# Output of a DFT surrogate for materials that may not exist (not simulated directly)

With ML-DFT-r2SCAN, we obtain for WMo2C3 (P-6m2) a magnetic moment of 0.000 μB per atom.
With ML-HSE06+D3, we obtain for Ba7C8F8MgN8Te8 (Cm, no. 8) a magnetic moment of 0.000 μB per atom.